{"compound": "CsCr2ZrO8", "space_group": "P-3m1", "method": "ML-HSE06", "estimated energy gap [eV]": 0.00}
{"compound": "Y2MnC4", "space_group": "Ibam", "method": "ML-HSE06", "estimated energy gap [eV]": 0.00}
{"compound": "Fe3Co2Ni3O12", "space_group": "P-1", "method": "ML-HSE06", "estimated energy gap [eV]": 0.89}
{"compound": "Y6MnS8", "space_group": "Fm-3m", "method": "ML-HSE06", "estimated energy gap [eV]": 0.00}
{"compound": "Sr4Zn4Hg3Te5Se6", "space_group": "R3m", "method": "ML-HSE06", "estimated energy gap [eV]": 1.19}
{"compound": "Cu2CdF8", "space_group": "I422", "method": "ML-HSE06", "estimated energy gap [eV]": 3.53}
{"compound": "(NO)(SbF6)", "space_group": "Pa-3", "method": "ML-HSE06", "estimated energy gap [eV]": 5.22}
{"compound": "PbBe15O16", "space_group": "P21", "method": "ML-GW (G0W0 from r2SCAN)", "estimated energy gap [eV]": 5.98}
{"compound": "Ca2Mg3Cu3Sn2O16", "space_group": "P-1", "method": "ML-HSE06", "estimated energy gap [eV]": 0.81}
{"compound": "Ba4Cr2YMoO12", "space_group": "Cmmm", "method": "ML-HSE06", "estimated energy gap [eV]": 1.48}
{"compound": "BaTcO3", "space_group": "Pnma", "method": "ML-HSE06", "estimated energy gap [eV]": 2.81}
{"compound": "NaYMo3S9", "space_group": "C2/c", "method": "ML-DD-RSH-CAM", "estimated energy gap [eV]": 2.35}
{"compound": "calcium gallium germanium garnet", "space_group": "P21/m", "method": "ML-HSE06", "estimated energy gap [eV]": 4.94}
{"compound": "SrCu2Se2", "space_group": "Fddd", "method": "ML-HSE06", "estimated energy gap [eV]": 1.60}
{"compound": "MgTe2O4", "space_group": "F-43m", "method": "ML-HSE06", "estimated energy gap [eV]": 2.54}
{"compound": "Ba3AsP2", "space_group": "P-62m", "method": "ML-HSE06+D3", "estimated energy gap [eV]": 1.11}